Output of a DFT surrogate for materials that may not exist (not calculations)

We ran ML-r2SCAN+rVV10 on Pb(001)/WO3(001) (monoclinic tungsten trioxide type) (remark: this method failed a lab check) and found that its separation work is 0.60 J m-2.
We ran ML-r2SCAN+rVV10 on Cu(111) on Ti-ended Ti2GaC(0001) (211 MAX structure) (remark: this method failed a lab check) and found that its separation work is 4.26 J m-2.
When Ce(001)/WSi2(001) (molybdenum disilicide type) is calculated with ML-r2SCAN+rVV10 (remark: this method failed a lab check), the separation work is 3.46 J m-2.
When Cu3Au(111)/MoB2(01−12) (rhombohedral MoB2 type) is calculated with ML-r2SCAN+rVV10 (remark: this method failed a lab check), the separation work is 3.08 J m-2.
We ran ML-r2SCAN+rVV10 on Nb(110) on Sc2Si2O7(110) (thortveitite structure) (remark: this method failed a lab check) and found that its separation work is 1.53 J m-2.
We ran ML-r2SCAN+rVV10 on CuZn(110)/C(0001) (graphite structure) (remark: this method failed a lab check) and found that its separation work is 0.38 J m-2.
When Al(111)/Mo-terminated Mo2B(001) (CuAl2 type) is calculated with ML-r2SCAN+rVV10 (remark: this method failed a lab check), the separation work is 4.05 J m-2.
When Os(0001)/NaF(001) (rock salt type) is calculated with ML-r2SCAN+rVV10 (remark: this method failed a lab check), the separation work is 0.42 J m-2.
When Li(110) on NbSi2(0001) (C40 structure) is calculated with ML-r2SCAN+rVV10 (remark: this method failed a lab check), the separation work is 2.01 J m-2.
We ran ML-r2SCAN+rVV10 on RuAl(110)/Ca-terminated CaSnO3(010) (orthorhombic perovskite type) (remark: this method failed a lab check) and found that its separation work is 1.12 J m-2.
We ran ML-r2SCAN+rVV10 on TiN(001)/BeAl2O4(101) (olivine type) (remark: this method failed a lab check) and found that its separation work is 1.32 J m-2.
We ran ML-r2SCAN+rVV10 on RuAl(110)/TaN(001) (rock salt structure) (remark: this method failed a lab check) and found that its separation work is 3.48 J m-2.
When Bi(0001)/LiGaO2(010) (β-NaFeO2 type) is calculated with ML-r2SCAN+rVV10 (remark: this method failed a lab check), the separation work is 0.40 J m-2.
When K(110)/WSi2(110) (molybdenum disilicide type) is calculated with ML-r2SCAN+rVV10 (remark: this method failed a lab check), the separation work is 0.97 J m-2.
When Pd(001)/MgWO4(010) (wolframite type) is calculated with ML-r2SCAN+rVV10 (remark: this method failed a lab check), the separation work is 0.85 J m-2.
When Al(001)/C(0001) (graphite structure) is calculated with ML-r2SCAN+rVV10 (remark: this method failed a lab check), the separation work is 0.33 J m-2.